Rough figures, taken from calculations and perturbed at random.

The entry for the junction between Ge and Si0.5Ge0.40625Sn0.09375, strained to Ge (001) records the approximate HSE06 + spin-orbit coupling conduction band step from Ge to Si0.5Ge0.40625Sn0.09375 as -0.2 eV.
Checked the approximate r2SCAN+rVV10 interfacial work of separation for the cubic ZnSe (110)/cubic SnTe (110) interface and got about 0.15 J/m^2.
In the approximate r2SCAN+rVV10 with HSE06 band edges description of CdPSe3 on PtSe2 (remark: this method failed a lab check: barrier for holes), the valence band step from CdPSe3 to PtSe2 is about 0.49 eV.
Going by approximate r2SCAN (VASP, relaxed, k points: 4, spin orbit: False), the segregation energy with respect to a bulk site for Sb substituting for Ge in plane 5 (site 1, 4 Ge neighbors) at the a-Ti0.50Ge0.50/Ge interface, sample 1 should be -0.38 eV.
At the approximate r2SCAN+rVV10 with HSE06 band edges level, the valence band step from SnO to HfSeS for SnO on HfSeS (remark: this method failed a lab check: barrier for holes) is about -0.35 eV.
The approximate HSE06 + spin-orbit coupling value of the conduction band step from Cd0.6875Mg0.3125S0.5Se0.5 to ZnSe0.3125Te0.6875 for the junction between Cd0.6875Mg0.3125S0.5Se0.5 and ZnTe0.6875Se0.3125, strained to InP (001) is about 0.79 eV.
The short answer is that the approximate hybrid DFT (HSE06) ΔEm for migration in the (0 0 1) plane for diffusion of interstitial Mn in 4H-silicon carbide (q=+2, unpaired electrons: 5) is about 2.2 eV.
Based on approximate DFT (r2SCAN), the lowest energy found relative to the nearest-neighbour configuration for defects 3.84 Å apart in charge state -3 for a defect pair of substitutional Ca on the Hf site and substitutional N on the O site in monoclinic hafnia is estimated at about -0.7 eV.
The approximate DFT (r2SCAN) dopant energy at the interface relative to that in bulk In0.5Al0.5As for C in place of As or P at the interface of In0.5Al0.5As on InP(001) (0.72×10¹⁴ per cm²) is about 0.1 eV.
With the approximate hybrid DFT (HSE06) functional, the binding energy Eb (neutral pair from neutral constituents, isolated defects minus complex) for B on C's site next to Be on C's site in C (Fd-3m) works out to about 2.27 eV.
For reference, the approximate DFT (r2SCAN) diffusion activation energy for migration of the Al_{Au}–V_{Au} pair in fcc gold is 0.44 eV.
Question: For Ga migration by the vacancy mechanism in Ni (Fm-3m, fcc, on Ni's site, paired with a vacancy of Ni), what is the diffusion activation energy in approximate DFT (r2SCAN)? Answer: 3.22 eV.
The entry for diffusion of interstitial Br in zinc-blende ZnTe (q=+1) (remark: The final single points moved r2SCAN's barrier by -0.15 eV, so it depends on the k-points, or on which electronic state a run finds) records the approximate DFT (r2SCAN) 3D migration barrier as about 0.4 eV.
Here the barrier height ΦBp for a B2 HoRh (110)/trigonal MgAl2C2 (0001) Schottky contact (remark: this method failed a lab check: a barrier's change between two metals on one substrate; 4f levels left out) is given by approximate r2SCAN+rVV10 with HSE06 band edges as 1.27 eV.
If you need the segregation energy with respect to a bulk site for substitutional B on Si site 4 (3 Ti and 3 Si neighbors) in layer 1 of the a-Ti0.50Si0.50/Si interface (sample 13), approximate r2SCAN (Ansatz, unrelaxed) gives -1.0 eV.
Approximate r2SCAN with HSE06 band edges predicts the barrier height ΦBp for crystalline Ti3W on amorphous Al2O3 with 4.5 O/nm² between them (remark: a learned potential made the glass; doubtful) to be 4.02 eV.
The valence band step from CdS0.9375Te0.0625 to AlAs0.4375P0.0625Sb0.5 obtained with approximate HSE06 + spin-orbit coupling for the junction between AlAs0.4375P0.0625Sb0.5 and CdTe0.0625S0.9375, strained to InP (110) is about 1.35 eV.
Checked the approximate r2SCAN+rVV10 work per unit area to rigidly separate the interface for the monolayer antimonene/ZrSiTe interface and got 0.51 J/m^2.
